Estimated by a model fitted to DFT

| compound | system | method | remark | result |
|---|---|---|---|---|
| A-type La₂O₃ | Zr_La–W_La | estimated hybrid DFT (HSE06) | shallow levels aren't counted | (3−/4−) defect level above the top of the valence band 5.04 eV |
| cuprite Cu₂O | v_O–Te_O | estimated hybrid DFT (HSE06) | - | complex binding energy (> 0 is attractive) for Te_O²⁺ + v_O⁰ ⇌ (Te_O-v_O)²⁺ 0.74 eV |
| baddeleyite (ZrO₂) | Oᵢ–Cuᵢ | surrogate hybrid DFT (HSE06) | - | complex binding energy (> 0 is attractive) for Cuᵢ¹⁻ + Oᵢ²⁻ ⇌ (Cuᵢ-Oᵢ)³⁻ 0.09 eV |
| 4H-SiC | Naᵢ–N_C | ML-predicted hybrid DFT (HSE06) | - | complex binding energy (> 0 is attractive) for neutral defects 0.45 eV |